## Sc4V6C9 (P2/m)
ML-r2SCAN meta-GGA results
plasma energy: 2.75 eV

## NiRh3Al5O (I-4m2)
ML-r2SCAN meta-GGA results
plasma energy: 4.00 eV

## InGaIr (Pnma)
ML-r2SCAN, from the Fermi surface results
average Drude plasma frequency: 4.76 eV

## TiPt6In (P4/mmm)
ML-r2SCAN meta-GGA results
plasma energy: 3.42 eV

## Ba2NiPt (R3m)
ML-r2SCAN+rVV10 results
plasma energy: 2.03 eV

## ordered Sr0.75Ca2.25PtRh2 (P4/mmm)
ML-r2SCAN meta-GGA results
plasma energy: 3.43 eV

## Y2Ag3Pt5 (Cmmm)
ML-r2SCAN meta-GGA results
plasma energy: 4.14 eV

## ScMo8As8S (P-3m1)
ML-r2SCAN meta-GGA results
plasma energy: 2.29 eV

## Ti3VTe8 (R-3m)
ML-r2SCAN+rVV10 results
plasma energy: 2.18 eV

## LaIrZnGe2 (I-4m2)
ML-r2SCAN meta-GGA results
plasma energy: 3.93 eV

## Y4Sc3V2Te12 (C2/m)
ML-r2SCAN meta-GGA results
plasma energy: 1.02 eV

## La2Sc10In3Sn3 (R-3)
ML-r2SCAN meta-GGA results
plasma energy: 1.50 eV

## La3Rh4As (R-3m)
ML-r2SCAN meta-GGA results
plasma energy: 2.77 eV

## TaRuPd (Cmcm)
ML-r2SCAN meta-GGA results
plasma energy: 4.25 eV

## Mn3Hf2NbN6 (C2/m)
ML-r2SCAN meta-GGA results
plasma energy: 3.03 eV

## PtZn2Al6 (Immm)
ML-r2SCAN meta-GGA results
plasma energy: 6.19 eV

## Sc3Tl5 (Cmcm)
ML-r2SCAN meta-GGA results
plasma energy: 3.21 eV

## La2AsSe (R-3m)
ML-r2SCAN+rVV10 results
plasma energy: 4.17 eV

## VC4 (P2_1/c)
ML-r2SCAN meta-GGA results
plasma energy: 2.70 eV

## Y4CuTe2S (P2/m)
ML-r2SCAN+rVV10 results
plasma energy: 2.62 eV

## SrNi4In (F-43m)
ML-r2SCAN meta-GGA results
plasma energy: 3.25 eV

## Mg2ZrPd (Cmcm)
ML-r2SCAN meta-GGA results
plasma energy: 3.21 eV

## LaPtCu (P-6m2)
ML-r2SCAN meta-GGA results
plasma energy: 4.05 eV

## Ba2Zn19Ga2CoNi5 (P-3)
ML-r2SCAN meta-GGA results
plasma energy: 3.35 eV